Machine-learning estimates, not calculations

Cu$_{3}$Sn(100)/ErMg(111) junction / ML-r2SCAN+rVV10 / work of separation: 2.59 J/m²